Approximate values from a learned model for materials that may not exist (not calculations):

1. trigonal F2Pb in P-3m1: ML-r2SCAN meta-GGA shear modulus μ 15 GPa
2. VScGe2O8 in I-4: ML-DFT (PBEsol) shear modulus μ 55 GPa
3. orthorhombic Hg3Li3NbPb6Rh in Cmm2: ML-r2SCAN meta-GGA shear modulus μ 16 GPa
4. HfTi4N5 in I4/m: ML-r2SCAN meta-GGA shear modulus μ 187 GPa